Zn(0001) on Ga2O3(0001) (corundum structure) by ML-r2SCAN+rVV10 with HSE06 band edges -> electron Schottky barrier 1.34 eV
Ti(0001)/YF3(001) (β-YF3 type) by ML-r2SCAN+rVV10 with HSE06 band edges -> electron Schottky barrier 3.09 eV
Y(0001)/LaScO3(010) (orthorhombic perovskite type) by ML-r2SCAN+rVV10 with HSE06 band edges -> electron Schottky barrier 1.60 eV
Pt3Sn(111)/LiTaO3(11−20) (lithium niobate type) by ML-r2SCAN+rVV10 with HSE06 band edges -> electron Schottky barrier 1.82 eV